compound; space group; method; hole effective mass [m_e]
Ca2YSc2GaO8; P-1; ML-r²SCAN+U; 2.89